Output of a DFT surrogate.

With ML-r2SCAN+U, we obtain for a La2SrPtO6(10-14) slab in No. 148 an estimated surface band gap of 1.10 eV.
With ML-r2SCAN+rVV10, we obtain for the (010) surface of BaSe in P212121 an estimated surface band gap of 2.00 eV.